A fitted model's guesses for known or invented materials:

[ML-r2SCAN] BaLa₂Ga₄ in Immm, orthorhombic: ε2 at 633 nm = 17.6
[ML-r2SCAN] Mn₃Fe₉Co in P6̄2c, hexagonal: ε2 at 633 nm = 21.8
[ML-r2SCAN] Au₂CoB in R3m, rhombohedral: ε2 at 633 nm = 20.0
[ML-r2SCAN] Hf₂Ir₃Ba in P4/mmm, tetragonal: ε2 at 633 nm = 15.6
[ML-r2SCAN] Cu₅Au₅Ag₂ in C2/m, monoclinic: ε2 at 633 nm = 5.9
[ML-r2SCAN] TbCr₄W in F4̄3m, cubic: ε2 at 633 nm = 44.5
[ML-r2SCAN] RuAu₂Mg₅ in I4/mmm, tetragonal: ε2 at 633 nm = 20.2
[ML-r2SCAN] Ti₃Mn₈In in P2₁/m, monoclinic: ε2 at 633 nm = 24.4